Machine-learning estimates, not calculations

B2 NdHg (110) on a C15 PrPt₂ (110) substrate / ML-predicted r²SCAN+rVV10 / ideal work of separation: 2.76 J m-2
P-6m2 MoP(10-10) on P-3m1 Co2AlSi2(0001) / ML-predicted r²SCAN+rVV10 / ideal work of separation: 2.51 J m-2
tetragonal V₃B₂ (201) on a hexagonal NbAu₂ (112̄0) substrate / ML-predicted r²SCAN+rVV10 / ideal work of separation: 4.44 J m-2
β-Co (100) on a cubic Nb₃Pt (100) substrate / ML-predicted r²SCAN+rVV10 / ideal work of separation: 4.27 J m-2